Machine-learning estimates for materials that may not exist (not simulated directly)

[ML-r²SCAN+rVV10 with HSE06 band edges] BiInSe3 [R3m], tin dopant on an indium site (remark: further charges may be stable): trap level E_t − E_v (0/-1) = 0.81 eV
[ML-r2SCAN meta-GGA] amorphous In43Sn38Ga19 oxide (remark: a learned potential made the glass): static dielectric constant = 14.9
[ML-r2SCAN meta-GGA] V3B2/SiGe(110) metal-semiconductor junction: interfacial energy = 1.32 J m-2
[ML-r²SCAN+rVV10] Pt3RuSb3 [P6122]: estimated bandgap = 0.00 eV
[ML-r2SCAN meta-GGA] Cs2BaSrNd2Te6 [Fd-3m], at 300 K: κ_lat without phonon-isotope scattering = 1.63 W m-1 K-1
[ML-r²SCAN+rVV10] bilayer BiSbTe3 (remark: this method failed a lab check): reversible work of separation per unit interface area = 0.308 J m-2
[ML-r²SCAN, quasi-harmonic to first order] MgAl2Co4Hg2O12 [P-1]: α_V/3 at room temperature (r2SCAN) = 6.1 ×10⁻⁶ K⁻¹
[ML-r2SCAN meta-GGA] TaU2C2 [Immm]: ω_p = 3.02 eV
[ML-r²SCAN with HSE06 band edges] PtCoO2/Si(110) metal-semiconductor junction (remark: this method failed a lab check): φ_Bn = 0.21 eV
[an ML model of a learned potential] amorphous Si57Er39Ti4 oxide: density = 3.89 g/cm3
[ML-PBEsol+SOC] CoCu8Sn3Ge [P-62m]: room-temperature resistivity = 17.3 μΩ·cm
[ML-r²SCAN+rVV10] NbSe2 contact to 1L BiOI: unrelaxed interfacial cleavage energy = 0.24 J m-2
[ML-r2SCAN meta-GGA] Sr2BaZn [P4/mmm], Ba–Sr exchange defect, charge: 0: E_f (close antisite pair) = 0.01 eV
[ML-r²SCAN+rVV10] a-Si-La-Zr-Ca-O (cation ratio Si:La:Zr:Ca = 72:12:11:5) (remark: a learned potential made the glass): per-atom formation energy = -3.16 eV per atom
[an ML model of a dielectric-dependent hybrid+SOC] BiYO3/Sr0.5Ca0.5Zr0.75Hf0.25O3 grown on Sr0.5Ca0.5Zr0.75Ti0.25O3(001) (remark: this method failed a lab check): CBO (Sr0.5Ca0.5Zr0.75Hf0.25O3 − BiYO3) = 0.99 eV
[ML-r2SCAN meta-GGA] Ag5Si3 [C2/c]: B_0 = 99 GPa